formula  space group  case  functional  remark  E_f(defect) at EF = (EV + EC)/2 for the most favorable chemical potentials [eV]
InGa4S5  No. 58  Li_Ga  an ML model of the study of a defect (r²SCAN+rVV10, against HSE06's band edges, with one trapped carrier's self-interaction removed)  further charges may be stable  1.50